Surrogate-model predictions

## monoclinic HfO2, Ni_Hf + V_Hf complex carrying total charge -2
ML-estimated HSE06 results
migration barrier: 3.17 eV

## SiC (space group P63mc), Cr on the Si site paired with a Si vacancy in the -1 charge state, 4H
estimated r2SCAN results
migration barrier: 3.93 eV

## ZrO2 (space group P42/nmc), Lu interstitial, q = +3, tetragonal
ML-estimated HSE06 results
diffusion barrier: 2.5 eV